Estimates, from a fitted model

# ML-estimated energy gap [eV]; ML-estimated Debye temperature [kelvins]; ML-estimated modulus of compression [GPa]
Tl3Fe5O12 (Ia-3d): 1.6, 384, 150
Ti₂GaTe₂Cl₄: 1.4, 177, 22
C₀.₉₅Ge₀.₀₅: 4.3, 1581, 330
Y₆Ni(GeS₇)₂: 2.0, 327, 70
SbFeS₃ (Cmcm): 0.8, 253, 38
Lu₀.₀₅Yb₀.₉₅Mn₂O₅: 1.4, 490, 170
In₃AgSe₅: 1.2, 178, 35
Ce₂Se₇Br₂O₁₇ (P2/c): 3.2, 245, 31
Cs₂Ba₃S₄: 3.7, 184, 28
KSrPrTe₃: 2.3, 172, 26
Cs2Sm2Ta2S3O14: 4.0, 291, 51
Li2SrSnSe0.4S3.6: 2.8, 286, 39
TmV₁.₄P₀.₆BiO₈: 2.8, 366, 110
RbAg₂TeS₆: 2.0, 175, 22
CuRh₀.₉Ba₀.₁O₂: 1.7, 340, 170
Mg0.25S0.75GeSb2: 0.8, 236, 43
La₃Ag₀.₈₂SnS₆.₉₆Te₀.₀₄: 2.4, 262, 58
Na₀.₅Ge₀.₉₈Sn₀.₀₂Pb₁.₇₅S₄: 2.0, 195, 32
Sr₃N₀.₉₂O₀.₀₆As₀.₀₆Sb₀.₉₄: 1.1, 293, 52
NaLuCr₂W₂O₁₄: 2.5, 294, 54
Na₄Cu₂SbH₃O₈: 2.6, 391, 53
Sc4Tl2S9: 1.7, 272, 58
Mo₀.₇W₀.₃S₂ (P6₃/mmc): 2.0, 292, 54
BeCu₂GeSe₄: 1.6, 301, 74
RbTb₂CuSe₃.₉₆S₀.₀₄: 1.6, 219, 48
AgPC₂O₇: 4.7, 321, 43
V₂Pb₈O₁₃: 2.7, 191, 34
NdCs₈Se₂C₂O₉F: 3.5, 171, 27
CsPdCl₂.₁₆Br₀.₈₄: 2.0, 133, 13
NbSiBr₃Cl₂: 1.5, 162, 15
LiYbSe₂TiS₂: 1.1, 243, 57
P₀.₉As₀.₁: 0.39, 303, 27